The numbers that follow are not calculations or measurements: all are machine-learned estimates of what the specified method would give. Some random noise has been added.

The estimated r2SCAN+rVV10 functional places the film-substrate work of separation (including relaxation, with the impurity remaining on the surface where it is more stable) for the V(110)-on-X1 oxyorthosilicate-structured La2SiO5(-101) interface carrying 0.83 ML of fluorine (remark: this method failed a lab check: a work of adhesion's change between two substrates) at 0.56 J/m^2.
Estimated r²SCAN | Mo(110) in contact with TaN-terminated ε-Fe2N-structured Ta2N(10-11) across an interface containing 3.5 chlorine atoms per square nanometre (remark: not checked against measurements) | work of adhesion (energy per area to part the interface into relaxed surfaces, leaving the impurity where the energy is lower) | 1.3 J/m^2
The defect-defect binding energy obtained with estimated HSE06 for one palladium atom adsorbed on the sheet and the N_Se substitutional defect side by side in 1L MoSe2 (remark: all defects neutral) is 2.1 eV.
Property: E_bind (neutral defects, positive = bound); system: substitutional Na on the Ge site paired with substitutional Ga on the Ge site (Na_{Ge}–Ga_{Ge}) in zinc-blende Si0.5Ge0.5 (ordered alloy); estimated HSE06 value: 0.9 eV.
Within estimated r²SCAN, the interface segregation energy for the phosphorus-on-Si substitution in the interfacial region of ZrSi (FeB type)/Si(110) (remark: an idealized interface) comes to -0.9 eV.
We consider As_In–Crᵢ in bixbyite In₂O₃ (Ia3̄), for which the estimated HSE06 E_bind for neutral pair from neutral constituents (energy cost of separating the pair) is about 1.28 eV.
For a pair made of P replacing As and Te replacing As (PAs–TeAs) in gallium arsenide (GaAs), the E_bind (energy released on pairing) for neutral pair from neutral constituents at the estimated HSE06 level of theory is 0.26 eV.
We report the estimated r²SCAN energy of segregation (dopant at the optimal interface site minus dopant in the semiconductor) for the V3Ge (relaxed from COD 1538974)/SiGe(110) heterointerface hosting nitrogen substituting for Si (remark: an idealized interface) as -2.4 eV.
Entry for tellurium on the Si sublattice at the buried interface of Ta (bcc)-covered Si(001) (remark: an idealized interface): estimated r²SCAN segregation energy (energy change on moving the dopant from inside the semiconductor to its most stable interface site) = -1.6 eV.
The estimated r²SCAN prediction for the film-substrate work of separation (including relaxation, with the impurity remaining on the surface where it is more stable) of the Al(001)/ζ-Fe2N-structured Mo2C(110) stack with 1/3 ML of sulfur between the layers (remark: not checked against measurements) is 1.3 J/m^2.
